Predictions of a model fitted to DFT for materials that may not exist.

With ML-r2SCAN+rVV10, we obtain for SiO2(001) (P41212) on Ge2Sb2Te5(0001) (P-3m1) (remark: this method failed a lab check) a work of interfacial separation of 0.63 J/m2.
With ML-r2SCAN+rVV10, we obtain for Tm(10-10) (P63/mmc) on TiO2(100) (P42/mnm) (remark: this method failed a lab check) a work of interfacial separation of 3.10 J/m2.
With ML-r2SCAN+rVV10, we obtain for Pm-3m YAg(111) on Fd-3m CoCr2O4(100) (remark: this method failed a lab check) a work of interfacial separation of 3.84 J/m2.
Calculations on P63/mmc Zr2N2S(0001) on Pnma Cd2GeAs4(100) with ML-r2SCAN+rVV10 (remark: this method failed a lab check) yield a work of interfacial separation of 0.58 J/m2.
With ML-r2SCAN+rVV10, we obtain for Fe(110) (Im-3m) on Ni2In3(01-11) (P-3m1), coincidence cell 3 (remark: this method failed a lab check) a work of interfacial separation of 2.92 J/m2.
Calculations on I4/mmm Cs2HgO2(001) on P31c Ge3N4(10-10) with ML-r2SCAN+rVV10 (remark: this method failed a lab check) yield a work of interfacial separation of 1.12 J/m2.
Calculations on Fd-3m MgAl2O4(100) on Pm-3m Sr3BiN(110) with ML-r2SCAN+rVV10 (remark: this method failed a lab check) yield a work of interfacial separation of 1.82 J/m2.
With ML-r2SCAN+rVV10, we obtain for Pm-3m Ca3BiN(110) on I4mm BaSrTi2O6(110) [perovskite (100)] (remark: this method failed a lab check) a work of interfacial separation of 1.70 J/m2.
With ML-r2SCAN+rVV10, we obtain for Ag(111) (Fm-3m) on InPO4(010) (Cmcm) (remark: this method failed a lab check) a work of interfacial separation of 1.03 J/m2.
Calculations on Ni3S2(10-11) (R32) on ZrO2(110) (P21/c) with ML-r2SCAN+rVV10 (remark: this method failed a lab check) yield a work of interfacial separation of 0.97 J/m2.
Calculations on Zr2Ni(110) (I4/mcm) on PaN(111) (Fm-3m) with ML-r2SCAN+rVV10 (remark: this method failed a lab check) yield a work of interfacial separation of 3.74 J/m2.
With ML-r2SCAN+rVV10, we obtain for Pnma IrGe(011) on Pnma ScAlO3(001) (remark: this method failed a lab check) a work of interfacial separation of 1.23 J/m2.
Calculations on Nd2O2Te(101) (I4/mmm) on Fe2B(001) (I4/mcm) with ML-r2SCAN+rVV10 (remark: this method failed a lab check) yield a work of interfacial separation of 1.36 J/m2.
Calculations on HoAs(100) (Fm-3m) on SrTe(100) (Fm-3m) with ML-r2SCAN+rVV10 (remark: this method failed a lab check) yield a work of interfacial separation of 0.67 J/m2.
With ML-r2SCAN+rVV10, we obtain for Cr3Si(100) (Pm-3n) on Nb4AlC3(0001) (P63/mmc) (remark: this method failed a lab check) a work of interfacial separation of 4.50 J/m2.
Calculations on Sb2Te3(0001) (R-3m) on Ag2GeS3(100) (Cmc21) with ML-r2SCAN+rVV10 (remark: this method failed a lab check) yield a work of interfacial separation of 0.27 J/m2.
With ML-r2SCAN+rVV10, we obtain for W5Si3(110) (I4/mcm) on Y2C(0001) (R-3m) (remark: this method failed a lab check) a work of interfacial separation of 3.16 J/m2.
With ML-r2SCAN+rVV10, we obtain for PtGe2(010) (Pnnm) on Bi2O2Se(103) (I4/mmm) (remark: this method failed a lab check) a work of interfacial separation of 1.09 J/m2.
Calculations on R-3c LaCuO3(11-20) on Pm-3m KMgF3(100) with ML-r2SCAN+rVV10 (remark: this method failed a lab check) yield a work of interfacial separation of 0.83 J/m2.
Calculations on R-3m Sb(0001) on P6/mmm CoSn(0001) with ML-r2SCAN+rVV10 (remark: this method failed a lab check) yield a work of interfacial separation of 1.76 J/m2.
Calculations on AgCl(100) (Fm-3m) on RbYS2(11-20) (R-3m), coincidence cell 2 with ML-r2SCAN+rVV10 (remark: this method failed a lab check) yield a work of interfacial separation of 0.88 J/m2.
With ML-r2SCAN+rVV10, we obtain for LaSF(001) (P4/nmm) on Ge(110) (Fd-3m), coincidence cell 4 (remark: this method failed a lab check) a work of interfacial separation of 0.77 J/m2.
Calculations on Ni3Sn4(100) (C2/m) on Ca3SnO(110) (Pm-3m) with ML-r2SCAN+rVV10 (remark: this method failed a lab check) yield a work of interfacial separation of 1.82 J/m2.
Calculations on Im-3m Li(100) on P63/mmc PtSn(10-10) with ML-r2SCAN+rVV10 (remark: this method failed a lab check) yield a work of interfacial separation of 2.01 J/m2.
With ML-r2SCAN+rVV10, we obtain for ZrSiO4(110) (I41/amd) on Zn2SnO4(001) (Imma) [spinel (100)] (remark: this method failed a lab check) a work of interfacial separation of 1.10 J/m2.
With ML-r2SCAN+rVV10, we obtain for Mg2GeO4(110) (Fd-3m) on Rb2Se3(010) (Cmc21) (remark: this method failed a lab check) a work of interfacial separation of 0.95 J/m2.
With ML-r2SCAN+rVV10, we obtain for F-43m GaP(110) on R-3m PtCoO2(01-12) (remark: this method failed a lab check) a work of interfacial separation of 1.32 J/m2.
Calculations on CrB(021) (Cmcm) on CsCl(110) (Pm-3m) with ML-r2SCAN+rVV10 (remark: this method failed a lab check) yield a work of interfacial separation of 0.68 J/m2.
With ML-r2SCAN+rVV10, we obtain for NbN(10-10) (P-6m2) on BaBr2(100) (Pnma) (remark: this method failed a lab check) a work of interfacial separation of 0.29 J/m2.
With ML-r2SCAN+rVV10, we obtain for Imm2 Cu2SnTe3(010) on Fd-3m MgAl2O4(100) (remark: this method failed a lab check) a work of interfacial separation of 0.83 J/m2.
Calculations on F-43m CdS(110) on Pa-3 MgTe2(110) with ML-r2SCAN+rVV10 (remark: this method failed a lab check) yield a work of interfacial separation of 0.66 J/m2.
With ML-r2SCAN+rVV10, we obtain for RuO2(100) (P42/mnm) on Sr3P4(010) (Fdd2) (remark: this method failed a lab check) a work of interfacial separation of 1.88 J/m2.